This document contains no calculations or measurements, only machine-learned estimates of what each named method would give. Some random noise has been added.

The interfacial work of separation for Ag(001) on SrMoO₃(110) with B at 5.3 atoms per nm² where the two meet (remark: not checked against measurements), according to ML-r2SCAN meta-GGA, is about 1.0 J/m^2.
For reference, the ML-HSE06 hybrid DFT association energy (positive if bound) for neutral pair from neutral constituents for the Na_B-V_B complex in h-BN is about 3.3 eV.
The ML-HSE06 hybrid DFT data give the pairing energy for neutral defects (energy released on pairing) for Be on Si's site next to interstitial F in diamond cubic Si (Fd-3m) as about 2.02 eV.
The E_b (neutral pair from neutral constituents, isolated defects minus complex) obtained with ML-HSE06 hybrid DFT for a vacancy of Si next to Mg on Hf's site in HfSiO4 (I41/amd) is 3.02 eV.
For a system consisting of C on O's site next to N on O's site in monoclinic HfO2 (P21/c), the ML-HSE06 hybrid DFT pairing energy (positive = bound) for neutral defects is 2.13 eV.
If ML-HSE06 hybrid DFT is used for a defect pair of Sc at the Si position and the Pd interstitial (Sc_Si–Pdᵢ) in zinc-blende SiGe (F4̄3m, cubic, ordered alloy structure), the resulting pair binding energy (neutral pair from neutral constituents, positive if bound) is about 2.0 eV.
Question: For one Pt atom in an interstitial position sitting between the ScPt₃ film and the Ge(001) surface (remark: an idealized interface), what is the energy of segregation (dopant at the optimal interface site minus dopant in the semiconductor) in ML-r2SCAN meta-GGA? Answer: -1.13 eV.
The entry for Hf on Si's site next to Nb on Ge's site in zinc-blende SiGe (F-43m, an ordered alloy) records the ML-HSE06 hybrid DFT binding energy of the complex for neutral defects (positive if bound) as about 2.1 eV.
